formula; functional; remark; work of separation per unit area [J m⁻²]
Pnma GdGaO3(001) on Pnma LaGaO3(001), fit 2; ML-r2SCAN+rVV10; this method failed a lab check; 3.53